Approximate values from a learned model for real and hypothetical materials

Hg6 Th1 in No. 123
functional: ML-r²SCAN
plasma frequency ω<sub>p</sub>: 4.71 eV

C3 Sn3 Ta2 Ti4 in No. 15
functional: ML-r²SCAN
plasma frequency ω<sub>p</sub>: 4.21 eV

Ag7 Ca1 F12 in No. 204
functional: ML-r²SCAN
plasma frequency ω<sub>p</sub>: 1.07 eV

Au1 Ge2 in No. 58
functional: ML-r²SCAN
plasma frequency ω<sub>p</sub>: 5.56 eV

Al2 Ga8 In1 Ni6 Zn3 in No. 58
functional: ML-r²SCAN
plasma frequency ω<sub>p</sub>: 4.78 eV

Ag6 In5 Sc1 in No. 11
functional: ML-r²SCAN
plasma frequency ω<sub>p</sub>: 4.46 eV

Ag1 Co2 Sc3 in No. 123
functional: ML-r²SCAN
plasma frequency ω<sub>p</sub>: 4.04 eV

Ag6 Al7 Co1 Fe3 Ge3 in No. 115
functional: ML-r²SCAN
plasma frequency ω<sub>p</sub>: 3.12 eV

Mg6 Pt1 Sn1 in No. 166
functional: ML-r²SCAN
plasma frequency ω<sub>p</sub>: 5.17 eV

Fe1 Sc2 in No. 63
functional: ML-r²SCAN
plasma frequency ω<sub>p</sub>: 2.05 eV

Rh3 Sc2 Sn5 in No. 160
functional: ML-r²SCAN
plasma frequency ω<sub>p</sub>: 2.90 eV

Hf1 Ni1 P1 W4 in No. 123
functional: ML-r²SCAN
plasma frequency ω<sub>p</sub>: 3.79 eV

ZrTi3Zn3Mo in Cmm2
functional: ML-r²SCAN
plasma frequency ω<sub>p</sub>: 2.54 eV

Al3Ge3Rh in Cmcm
functional: ML-r²SCAN
plasma frequency ω<sub>p</sub>: 4.46 eV

Au6 Ca1 Mg5 in No. 10
functional: ML-r²SCAN
plasma frequency ω<sub>p</sub>: 6.84 eV

In1 Mg1 Pt1 Ru1 in No. 131
functional: ML-r²SCAN
plasma frequency ω<sub>p</sub>: 5.40 eV

Co7 Fe6 Ga9 Pt2 Sr3 in No. 21
functional: ML-r²SCAN
plasma frequency ω<sub>p</sub>: 3.06 eV

In1 Rh5 Sc4 in No. 123
functional: ML-r²SCAN
plasma frequency ω<sub>p</sub>: 3.47 eV

Y2TiPd9 in P4/mmm
functional: ML-r²SCAN
plasma frequency ω<sub>p</sub>: 3.67 eV

Ir2 Ni1 Pt6 in No. 12
functional: ML-r²SCAN
plasma frequency ω<sub>p</sub>: 4.51 eV

In2 Pd10 Pt3 Rh10 in No. 147
functional: ML-r²SCAN
plasma frequency ω<sub>p</sub>: 3.69 eV

Co4 Sc1 Ta1 in No. 216
functional: ML-r²SCAN
plasma frequency ω<sub>p</sub>: 3.12 eV

Cu2 Pd1 Sb2 in No. 14
functional: ML-r²SCAN+rVV10
plasma frequency ω<sub>p</sub>: 4.40 eV

Nb2 Si2 Zr1 in No. 12
functional: ML-r²SCAN
plasma frequency ω<sub>p</sub>: 2.64 eV